Q: What does ML-r2SCAN with HSE06 band edges give for a VAu₂/ZnO(0001) stack (remark: this method failed a lab check)?
A: The electron barrier is -0.59 eV.

Task: estimate the ML-r2SCAN+rVV10 result for Na₃AcBi₂Te₆ (C2/m).
Answer: electron effective mass 0.39 electron masses

Q: What does ML-r2SCAN+rVV10 give for Mo₂N(100) with a Ge(100) overlayer (remark: this method failed a lab check)?
A: The work of separation is 2.40 J/m².

Q: What does ML-r2SCAN+rVV10 give for ZrMnNiTe₈Pd (Fmmm)?
A: The formation energy is -0.41 eV per atom.

Q: What does an ML model of a dielectric-dependent hybrid+SOC give for SrTiO3/LaGa0.25Sc0.75O3 on LaGa0.25Sc0.75O3(001) (remark: this method failed a lab check)?
A: The electron barrier from the first layer into the second is 2.71 eV.

Q: What does ML-r²SCAN give for amorphous Sn–Si–O (24.3 at.% Sn, 9 at.% Si and 66.7 at.% O) (remark: a learned potential made the glass)?
A: The static dielectric constant is 11.4.

Q: What does ML-r2SCAN+rVV10 give for amorphous GeTeSe (atomic ratio Ge:Te:Se = 16:29:55) (remark: a learned potential made the glass)?
A: The Young's modulus is 15.5 GPa.

Task: estimate the ML-r2SCAN+rVV10 result for amorphous MoO (atomic ratio Mo:O = 95:5, 2.358 g/cm3) (remark: a learned potential made the glass).
Answer: formation energy 0.34 eV/atom

Q: What does ML-r²SCAN give for a neutral lanthanum vacancy (V_La) in LaIn₂ (Imma) (La-rich growth conditions)?
A: The formation energy is 2.77 eV.

Q: What does ML-r2SCAN+rVV10 with HSE06 band edges give for TiN(100) on a Ge₂ON₂(110) substrate (remark: this method failed a lab check)?
A: The electron barrier is 1.40 eV.

Task: estimate the ML-r2SCAN+rVV10 with HSE06 band edges result for LiI(100) deposited on Cu₂ZnGeS₄(103).
Answer: valence offset (film less substrate) -0.78 eV

Task: estimate the ML-r²SCAN result for YZrZn₅In₅Co₇ (P4/mmm).
Answer: plasma energy in r2SCAN 2.39 eV